formula  symmetry  theory  hole mass [m_e]
Ag3Mg2TaO6  C2/m  ML-DFT-r2SCAN  1.62
C10H14CoN4O8  P-1  ML-r²SCAN+rVV10  19.6
calciotantite (CaO11Ta4)  -  ML-r²SCAN+rVV10  3.4
O7Sb3Ta  P-1  ML-r²SCAN+rVV10  2.35
AuBaBiCa  R-3  ML-r²SCAN+rVV10  0.60
Ba4HgS15Sb4Zn4  Ima2  ML-r²SCAN+rVV10  2.15
La(NPo3)3·6H2O  P-1  ML-r²SCAN+rVV10  0.70
Ba3S2Se  R-3  ML-r²SCAN+rVV10  1.19
Be4MgS8Zn3  Pmn2_1  ML-DFT-r2SCAN  0.99
Cs2Se4Te  I-42m  ML-r²SCAN+rVV10  1.35
Cs3O4Ta  Pmmn  ML-r²SCAN+rVV10  5.2
C2H6I2STe  P1  ML-r²SCAN+rVV10  1.66
O6Sc2Te  P2_1/c  ML-DFT-r2SCAN  5.3
Ca4V2NiB6Pb2O18  P-1  ML-r²SCAN+U  21.2
Sr4Nb2O9  P21/c  ML-DFT-r2SCAN  12.7
AsNaSe2  Cc  ML-r²SCAN+rVV10  1.64